ML-r2SCAN predicts that Ga2S2Se (P63/mmc) has a shear modulus of 16.4 GPa. ML-r2SCAN predicts that Hf$_{11}$N$_{16}$Nb$_{5}$ (P-6m2) has a shear modulus of 173 GPa. ML-r2SCAN+U predicts that Mo$_{2}$NpO$_{12}$W$_{2}$ (P-1) has a shear modulus of 66 GPa. ML-r2SCAN predicts that Li6MgIn2 (Pnnm) has a shear modulus of 16.4 GPa. ML-r2SCAN+rVV10 predicts that Li$_{2}$MnO$_{6}$W (R3) has a shear modulus of 106 GPa. ML-r2SCAN gives BaIn$_{6}$ (Cmcm) a shear modulus of 14.8 GPa. ML-r2SCAN+rVV10 predicts that CoO$_{2}$Rh$_{2}$Se$_{2}$ (Fd-3m) has a shear modulus of 45.8 GPa. ML-r2SCAN gives Co$_{4}$Ir$_{4}$SnTl (P-1) a shear modulus of 45.5 GPa. ML-r2SCAN gives FrH5I2O6F4 (P21/c) a shear modulus of 9.2 GPa. ML-r2SCAN gives FeSb$_{10}$SiY$_{2}$ (P4/nmm) a shear modulus of 27.5 GPa. ML-r2SCAN gives ThFe4Ge (P3m1) a shear modulus of 44.7 GPa. ML-r2SCAN+rVV10 gives CsCuLu$_{2}$Se$_{3}$Te (Cmcm) a shear modulus of 28.2 GPa.